| crystal | symmetry | theory | hole mass [m_e] |
|---|---|---|---|
| Co5Cu3Pd2F30 | Fdd2 | ML-r²SCAN+U | 16.6 |
| CuSrTi(AsO4)3 | R3c, #161 | ML-r²SCAN | 3.6 |
| SrLaHfBr2Cl7 | P21, #4 | ML-r²SCAN+rVV10 | 3.8 |
| LiLa2TaSe6 | P21/c | ML-r²SCAN | 0.71 |
| K3PO3F2 | Fmm2, #42 | ML-r²SCAN | 10.6 |
| CsHoO2 | P63/mmc | ML-r²SCAN+rVV10 | 2.51 |
| C14H8N2O6U | P-1 | ML-r²SCAN+rVV10 | 8.0 |
| Ba2Sr3CaS6 | C2/m, #12 | ML-r²SCAN+rVV10 | 0.97 |